| Crystal | Symmetry | Functional | Modulus of rigidity (G) [GPa] |
|---|---|---|---|
| Ca₂HgGe₂ | C2/m | ML-r2SCAN | 31.6 |
| Pd₄InBi | C2/m | ML-LDA | 33.3 |